Values estimated by a neural network (not first-principles results)

crystal & symmetry & functional & lowest photon energy with direct absorption coefficient α$_{dir}$ ≥ 1 μm⁻¹ [eV] \\
\hline
Rb2KTlF6 & C2/m & ML-r²SCAN shifted to the HSE06 gap & 6.27 \\
Cs$_{5}$ZnAg$_{2}$H$_{3}$SeI$_{4}$ & C2/m & ML-r²SCAN+rVV10 shifted to the HSE06 gap & 3.65 \\
K$_{3}$Np$_{2}$AsS$_{6}$ & C2/m & ML-r²SCAN shifted to the HSE06 gap & 2.31 \\
BaLa2TeO7 & P21/c & ML-r²SCAN shifted to the HSE06 gap & 5.24 \\
Rb$_{2}$SrPaTe$_{4}$ & P2/m & ML-r²SCAN+rVV10 shifted to the HSE06 gap & 2.63 \\
BaSrBiPO6 & F-43m & ML-r²SCAN shifted to the HSE06 gap & 3.97 \\
Cs2KH24N9 & C2221 & ML-r²SCAN+rVV10 shifted to the HSE06 gap & 4.21 \\
Y$_{2}$TiWO$_{8}$ & I$\bar{4}$ & ML-r²SCAN shifted to the HSE06 gap & 4.87 \\
SrPa$_{2}$S$_{6}$ & R$\bar{3}$ & ML-r²SCAN+rVV10 shifted to the HSE06 gap & 2.96 \\
Ba$_{5}$Sb$_{2}$OSe & P4/mmm & ML-r²SCAN+rVV10 shifted to the HSE06 gap & 1.14 \\
LiAgSb$_{2}$S$_{2}$O$_{2}$ & P2$_{1}$/c & ML-r²SCAN+U shifted to the HSE06 gap & 2.34 \\
C$_{2}$H$_{14}$N$_{2}$Bi$_{2}$O$_{16}$S$_{4}$ & P2$_{1}$/c & ML-r²SCAN+rVV10 shifted to the HSE06 gap & 5.64 \\
AlGe$_{7}$RhW$_{7}$S$_{24}$ & C2/m & ML-r²SCAN+rVV10 shifted to the HSE06 gap & 1.51 \\
NaRh(SO$_{4}$)$_{2}$ & C2/m & ML-r²SCAN shifted to the HSE06 gap & 3.89 \\
SrPa2Te6 & P-31m & ML-r²SCAN+rVV10 shifted to the HSE06 gap & 1.90 \\
C7Cl9KO9S & P-1 & ML-r²SCAN+rVV10 shifted to the HSE06 gap & 5.03 \\
KCeBrH$_{4}$ & C2/m & ML-r²SCAN+rVV10 shifted to the HSE06 gap & 2.70 \\
Cu$_{2}$ZnSeO$_{6}$ & C2/c & ML-r²SCAN shifted to the HSE06 gap & 2.94 \\
K$_{4}$YB$_{3}$O$_{8}$ & R$\bar{3}$m & ML-r²SCAN shifted to the HSE06 gap & 6.46 \\
K$_{2}$SiTeO$_{6}$ & R3 & ML-r²SCAN shifted to the HSE06 gap & 5.51 \\
K$_{7}$Cu$_{3}$O$_{8}$ & P$\bar{1}$ & ML-r²SCAN shifted to the HSE06 gap & 2.65 \\
C$_{14}$H$_{32}$Cl$_{8}$Ga$_{2}$N$_{4}$O$_{6}$ & P$\bar{1}$ & ML-r²SCAN+rVV10 shifted to the HSE06 gap & 6.02 \\
ZnOF & I4 & ML-r²SCAN+U shifted to the HSE06 gap & 4.68 \\
Na$_{2}$HgPtH$_{6}$ & C2 & ML-r²SCAN shifted to the HSE06 gap & 2.76 \\
CsK$_{2}$MnO$_{4}$ & I$\bar{4}$2m & ML-r²SCAN+U shifted to the HSE06 gap & 3.72 \\
KNaMg$_{2}$Hf$_{4}$O$_{10}$F$_{2}$ & C2/m & ML-r²SCAN shifted to the HSE06 gap & 6.57 \\
CdCr$_{2}$O$_{7}$ & Pmma & ML-r²SCAN+rVV10 shifted to the HSE06 gap & 3.70 \\
GeC$_{10}$N$_{2}$H$_{8}$I$_{2}$ & Cmmm & ML-r²SCAN+rVV10 shifted to the HSE06 gap & 2.58 \\
Sr$_{3}$ScAs$_{3}$ & P2$_{1}$/c & ML-r²SCAN+rVV10 shifted to the HSE06 gap & 2.23 \\
Mg$_{14}$Sn$_{2}$BP$_{3}$N$_{18}$ & P1 & ML-r²SCAN shifted to the HSE06 gap & 3.61 \\
TlGaF6 & P-1 & ML-r²SCAN shifted to the HSE06 gap & 5.10 \\
PdSeO$_{3}$ & C2/m & ML-r²SCAN+rVV10 shifted to the HSE06 gap & 2.81 \\